Within ML-r2SCAN+rVV10, rhombohedral Na2CaGe2Te4 (R-3m) is found to have an atomization energy per atom of 3.29 eV per atom.
Within ML-r2SCAN+rVV10, Ag3InBr8 (C2/m) is found to have an atomization energy per atom of 2.55 eV per atom.
Within ML-DFT-r2SCAN, monoclinic ScAlSiO5 (C2/c) is found to have an atomization energy per atom of 6.63 eV per atom.
Within ML-DFT-r2SCAN, tetragonal Zr2Cu2Sn2Ir2Rh2W (P4mm) is found to have an atomization energy per atom of 5.81 eV per atom.
Within ML-DFT-r2SCAN, SnCdO3 (Pccn) is found to have an atomization energy per atom of 4.19 eV per atom.
Ca3PtGa3Ge2 (P-62m) was studied in ML-DFT-r2SCAN, where its atomization energy per atom equals 3.89 eV per atom.
orthorhombic Au32FePt16Sn15 (Fmm2) was studied in ML-DFT-r2SCAN, where its atomization energy per atom equals 4.14 eV per atom.
tetragonal Ag3Cd28VSe32 (P-42m) was studied in ML-DFT-r2SCAN, where its atomization energy per atom equals 2.62 eV per atom.
tetragonal Ba2Rh3AgAl4 (P-4m2) was studied in ML-DFT-r2SCAN, where its atomization energy per atom equals 4.32 eV per atom.
trigonal InY2N3 (P-3m1) was studied in ML-DFT-r2SCAN, where its atomization energy per atom equals 5.42 eV per atom.
Within ML-DFT-r2SCAN, tetragonal La2CuZn3Al4 (P-4m2) is found to have an atomization energy per atom of 3.51 eV per atom.
Within ML-r2SCAN+rVV10, triclinic C17H12Cl2N4O2S (P-1) is found to have an atomization energy per atom of 5.06 eV per atom.
rhombohedral Al3Co7B2 (R-3m) was studied in ML-DFT-r2SCAN, where its atomization energy per atom equals 4.93 eV per atom.
hexagonal TaZr (P-6m2) was studied in ML-DFT-r2SCAN, where its atomization energy per atom equals 6.73 eV per atom.
trigonal GaSCl (P-3m1) was studied in ML-DFT-r2SCAN, where its atomization energy per atom equals 3.41 eV per atom.
tetragonal Hf15MnAl18Ga3 (P4/mmm) was studied in ML-DFT-r2SCAN, where its atomization energy per atom equals 5.14 eV per atom.